1. TlGaSi2O6 (I41/a): ML-DFT (r2SCAN) ε∞ 2.84
2. triclinic Hf3La6TeO18 (P1, triclinic): ML-DFT (r2SCAN) shear modulus G 67 GPa
3. glassy La-Si-Hf-O-N (cation ratio La:Si:Hf = 48:35:17, N/(N+O) = 0.41): ML-r2SCAN+rVV10 (remark: a learned potential made the glass) mass per unit volume 5.94 g/cm³
4. orthorhombic BiAs2 (Pbam, orthorhombic): ML-r2SCAN+rVV10 (remark: without LO-TO splitting) highest phonon wavenumber at q = 0 (without LO–TO splitting) 235 cm-1
5. In0.125Al0.5Ga0.375N/In0.125Al0.375Ga0.5N interface, (0001) orientation, at the in-plane lattice constant of GaN: ML-HSE06+SOC (remark: this method failed a lab check) electron barrier from the first layer into the second layer -0.13 eV
6. (01-18)-oriented rhombohedral Sn15ZrS32 surface (R-3m, rhombohedral), from the bulk band edges: ML-hybrid DFT (HSE06) ionization energy 6.90 eV
7. HfSiO4 covered by largely disordered Sr3Ir: ML-DFT (r2SCAN) (remark: a learned potential made the glass) unrelaxed work of adhesion 2.67 J/m²
8. (110)-oriented tetragonal Fr8Ti surface (I4/mmm, tetragonal): ML-DFT (r2SCAN) E_vac − EF 1.94 eV
9. hexagonal CaAgAs(10-10)/hexagonal Si3N4(10-10) interface: ML-r2SCAN+rVV10 (remark: this method failed a lab check) ideal work of separation 2.26 J/m²
10. 1L-phosphorene in contact with Cd(10-10): ML-r2SCAN+rVV10 with HSE06 band edges (remark: this method failed a lab check) Schottky barrier Φn 0.32 eV
11. orthorhombic ZnCa2Sr4P3 (Pmmm, orthorhombic): ML-DFT (r2SCAN) formation energy -0.95 eV per atom
12. As (C2/m), (021) surface: ML-r2SCAN+rVV10 surface energy 0.21 J/m²
13. K0.5Na0.5Nb0.5Sb0.5O3/PbHf0.5Ti0.5O3 on PbHf0.5Ti0.5O3(001): an ML model of a dielectric-dependent hybrid+SOC (remark: this method failed a lab check) electron barrier from the first layer into the second layer 0.01 eV
14. orthorhombic ScCuRaS3 (Cmcm, orthorhombic), Ga on the Sc site: ML-r2SCAN with HSE06 band edges (remark: further charges may be stable) (+1/0) level relative to the valence band maximum 0.01 eV
15. triclinic FeAs2TeO8 (P-1, triclinic): ML-r2SCAN+U compression modulus 45.2 GPa
16. monolayer h-BN on ZrSiTe: ML-r2SCAN+rVV10 with HSE06 band edges (remark: this method failed a lab check) Schottky barrier Φn 3.74 eV
17. amorphous La0.7Nb0.3O1.8 on Si: ML-r2SCAN with hybrid band edges (remark: a learned potential made the glass; this method failed a lab check) conduction band offset (CBO, the insulator minus the semiconductor) 1.50 eV
18. glassy Mo–Al–N–H (34 at.% Mo, 32 at.% Al, 21 at.% N and 13 at.% H, ρ = 3.148 g/cm³): ML-r2SCAN+rVV10 (remark: a learned potential made the glass) E 314 GPa
19. trigonal SnZr3B5 (P-3m1, trigonal): ML-r2SCAN, quasi-harmonic to first order r2SCAN-calculated average linear thermal expansivity at T = 300 K 7.1 ppm/°C
20. VPt on Si(001), with segregated Pt: ML-r2SCAN with HSE06 band edges (remark: this method failed a lab check) Schottky barrier Φn 0.71 eV
21. Ag (Fm-3m), dilute Se solute: ML-DFT (r2SCAN) ΔH_sol (elemental solute reference) 0.14 eV
22. (011)-oriented monoclinic NdCsS2 surface (P2_1/c, monoclinic): ML-r2SCAN+rVV10 surface energy 0.51 J/m²
23. monoclinic Pt12FeV3Mg2 (P2_1/c, monoclinic): ML-DFT (r2SCAN) predicted E_gap 0.00 eV
24. (01-12)-oriented rhombohedral Pt4Gd3 surface (R-3, rhombohedral): ML-DFT (r2SCAN) E_vac − EF 3.39 eV